At the ML-r2SCAN+rVV10 level, CoAl(110) on CaTiO3(001) (orthorhombic perovskite structure) (remark: this method failed a lab check) shows a work of separation of 1.3 J/m². At the ML-r2SCAN+rVV10 level, lead(001) on top of strontium molybdate(IV) (110) (remark: this method failed a lab check) shows a work of separation of 0.7 J/m².